Values estimated by a neural network for real and hypothetical materials (not simulated directly).

- Cu3 Ga1 in No. 71: ML-r²SCAN λ_dip (reflectance) 480 nm